1. TcFr2F6 in No. 225: ML-r2SCAN+rVV10 m_e* 23 m0
2. CsRbZr2U2I12 in C2/m: ML-r2SCAN+U+rVV10 m_e* 2.1 m0
3. Co8Sr7Ge8TeO34 in No. 2: ML-r2SCAN+U m_e* 9 m0
4. BaN2I2 in No. 12: ML-r2SCAN+rVV10 m_e* 0.9 m0
5. K8Li4Tl3F15 in Immm: ML-r2SCAN+rVV10 m_e* 1.1 m0
6. Bi2CSe2O3 in No. 4: ML-r2SCAN+rVV10 m_e* 0.5 m0
7. C18H10Ca2CuO14 in P-1: ML-r2SCAN+rVV10 m_e* 26 m0
8. HP3O8 in No. 147: ML-r2SCAN m_e* 0.6 m0
9. Fe5H4N4O in No. 14: ML-r2SCAN+rVV10 m_e* 4 m0
10. ordered Cs0.5K0.5CoCl4 in No. 2: ML-r2SCAN+U+rVV10 m_e* 44 m0
11. Al4Zn3In8Te3P12 in C2: ML-r2SCAN+rVV10 m_e* 0.19 m0
12. Mn3AuZn4O8 in No. 69: ML-r2SCAN+U m_e* 0.4 m0